Learned estimates of DFT results for materials that may not exist (not simulated directly)

Q: What does ML-HSE06 give for cesium rubidium mercury chloride (CsRbHgCl4) [P21/m]?
A: The estimated E_gap is 4.14 eV.